These calculated values have been blurred a little, so none is exact

With approximate HSE06 hybrid DFT, we obtain for the C–Li complex (C_N–Li_Ga) in wurtzite gallium nitride [No. 186] (remark: C_N–Li_Ga can rearrange into a lower defect) a binding energy (positive if they attract) (C_N(+1) + Li_Ga(0) → C_N–Li_Ga(+1)) of 3.26 eV. With approximate HSE06 hybrid DFT, we obtain for C on O's site next to F on O's site in HfO2 [Pca21] a binding energy (positive if they attract) (C_O(0) + F_O(+1) → C_O–F_O(+1)) of 0.34 eV. With approximate HSE06 hybrid DFT, we obtain for the vacancy–H complex (V_C–Hᵢ) in 3C-silicon carbide [No. 216] (remark: the atom fills the vacancy) a binding energy (positive if they attract) (v_C(+2) + H_i(+1) → v_C–H_i(+3)) of 1.26 eV. Calculations on the C–Ca complex (C_N–Ca_Al) in wurtzite aluminum nitride [No. 186] with approximate HSE06 hybrid DFT yield a binding energy (positive if they attract) (C_N(0) + Ca_Al(0) → C_N–Ca_Al(0)) of 1.4 eV. With approximate HSE06 hybrid DFT, we obtain for the Sn–H complex (Sn_Ga–Hᵢ) in monoclinic IGZO [No. 10] (ordered alloy) a binding energy (positive if they attract) (between neutral defects) of -0.44 eV. Calculations on the P–O complex (P_Si–Oᵢ) in α-quartz silica [No. 154] with approximate HSE06 hybrid DFT yield a binding energy (positive if they attract) (Fermi level at mid-gap) of 2.22 eV. With approximate HSE06 hybrid DFT, we obtain for F on O's site next to La on Hf's site in HfZrO4 [Pc] (an ordered alloy) a binding energy (positive if they attract) (F_O(0) + La_Hf(-1) → F_O–La_Hf(-1)) of -0.01 eV. With approximate HSE06 hybrid DFT, we obtain for the vacancy–vacancy complex (V_Mo–V_S) in 2H-molybdenum disulfide [No. 194] a binding energy (positive if they attract) (between neutral defects) of 2.27 eV. Calculations on S on C's site next to interstitial C in C [Fd-3m] with approximate HSE06 hybrid DFT yield a binding energy (positive if they attract) (S_C(+2) + C_i(0) → S_C–C_i(+2)) of 0.93 eV. With approximate HSE06 hybrid DFT, we obtain for the B–P complex (B_Ge–P_Si) in zincblende SiGe [No. 216] (ordered alloy) (remark: P_Si(+1) can rearrange into a lower defect) a binding energy (positive if they attract) (between neutral defects) of 1.22 eV. With approximate HSE06 hybrid DFT, we obtain for Nb on W's site next to interstitial H in 2H-WS2 [P63/mmc] a binding energy (positive if they attract) (Fermi level at mid-gap) of 0.63 eV. With approximate HSE06 hybrid DFT, we obtain for the S–Si complex (S_O–Si_Ga) in β-gallium oxide a binding energy (positive if they attract) (between neutral defects) of -0.6 eV.